Estimated by a model fitted to DFT

Calculations on a nearest-neighbor pair of a Ni_i interstitial and Mo substituting for Zn in wurtzite ZnO [P63mc] with estimated HSE06 yield a E_B (neutral) of 0.51 eV.